ML estimates:

Sr3Si5S3O4 (Pnma) / ML-HSE06 / predicted electronic band gap: 2.4 eV
tetragonal Co6Te16AsSe (P4mm) / ML-HSE06 / predicted electronic band gap: 0.0 eV
Na2W2O7 (C2) / ML-HSE06 / predicted electronic band gap: 4.3 eV
cubic Sr3PbSe3S (Pm-3m) / ML-HSE06 / predicted electronic band gap: 1.4 eV